PtCu2S2 in P-3m1 was studied in ML-DFT-r2SCAN, where its C12 equals 85 GPa.